At the ML-HSE06 level, tetragonal Sr2TeF2 in I4/mmm shows a predicted E_gap with SO coupling of 2.88 eV.

According to ML-HSE06, cubic Bi3Al5S12 in Ia-3d has a predicted E_gap with SO coupling of 2.18 eV.